Estimated by a model fitted to DFT

1. Ti(0001) on VSi2(11−21) (C40 structure): surrogate r2SCAN+rVV10 (remark: this method has passed no lab check, and failed one on pairs that react) work of separation 4.5 J/m²
2. Pm-3m LaPd3(111) on P6/mmm NbB2(0001): surrogate r2SCAN+rVV10 work of separation 3.8 J/m²
3. Ho (0001) covered by Hf<sub>2</sub>Ge (211): surrogate r2SCAN+rVV10 work of separation 2.8 J/m²
4. Li<sub>2</sub>S (111) covered by ZrGe (001): surrogate r2SCAN+rVV10 (remark: this method failed a lab check: work of separation) work of separation 1 J/m²
5. Tb (0001) covered by Hf<sub>2</sub>Ge (101): surrogate r2SCAN+rVV10 work of separation 3 J/m²
6. CoAl(110) on VSi-ended V3Si(001) (A15 structure): surrogate r2SCAN+rVV10 (remark: this method has passed no lab check, and failed one on pairs that react) work of separation 4.4 J/m²
7. Er (0001) covered by NbSi<sub>2</sub> (0001): surrogate r2SCAN+rVV10 work of separation 3.3 J/m²
8. YCuS<sub>2</sub> (001) covered by Nd<sub>2</sub>O<sub>3</sub> (0001): surrogate r2SCAN+rVV10 work of separation 0.7 J/m²
9. Nb<sub>5</sub>N<sub>6</sub> (0001) covered by CuSe<sub>2</sub> (101): surrogate r2SCAN+rVV10 work of separation 2.5 J/m²
10. HoHg (100) covered by CoGe<sub>2</sub> (110): surrogate r2SCAN+rVV10 work of separation 3.3 J/m²
11. CaIn<sub>2</sub>P<sub>2</sub> (0001) covered by AlN (0001)A: surrogate r2SCAN+rVV10 work of separation 2.7 J/m²
12. Rh (100) covered by Nb<sub>3</sub>Sn (110): surrogate r2SCAN+rVV10 work of separation 5.6 J/m²
13. Pm-3n Nb3Sn(110) on I41/amd In2S3(001): surrogate r2SCAN+rVV10 (remark: this method failed a lab check: work of separation) work of separation 3.1 J/m²
14. Al (100) covered by NiB (010): surrogate r2SCAN+rVV10 work of separation 3.1 J/m²
15. Ba (110) on top of Ta<sub>2</sub>O<sub>5</sub> (111): surrogate r2SCAN+rVV10 (remark: this method failed a lab check: a work of adhesion's change between two substrates) work of separation 1.6 J/m²
16. TiIr<sub>3</sub> (110) covered by Cu (111): surrogate r2SCAN+rVV10 work of separation 3.9 J/m²
17. SiO<sub>2</sub> (001) (I-42d) covered by NdHg (110): surrogate r2SCAN+rVV10 (remark: this method failed a lab check: work of separation) work of separation 2.3 J/m²
18. P-6m2 MoP(10-10) on P63/mmc Zn(0001): surrogate r2SCAN+rVV10 work of separation 1.4 J/m²
19. WC (10-10) covered by YH<sub>2</sub> (111): surrogate r2SCAN+rVV10 work of separation 3.1 J/m²
20. K<sub>2</sub>MgH<sub>4</sub> (001) covered by TaIr<sub>3</sub> (100): surrogate r2SCAN+rVV10 (remark: this method failed a lab check: work of separation) work of separation 1.4 J/m²
21. Co<sub>2</sub>Si (001) covered by Ti<sub>2</sub>AlN (0001): surrogate r2SCAN+rVV10 work of separation 4.9 J/m²
22. CaCrO<sub>4</sub> (110) covered by YRh<sub>2</sub> (110): surrogate r2SCAN+rVV10 (remark: this method failed a lab check: work of separation) work of separation 2.1 J/m²
23. Nb<sub>3</sub>Si<sub>2</sub> (111) covered by NdHg (100): surrogate r2SCAN+rVV10 work of separation 2.9 J/m²
24. Ti<sub>3</sub>Al (10-10) covered by Ta<sub>2</sub>C (10-10): surrogate r2SCAN+rVV10 work of separation 5.8 J/m²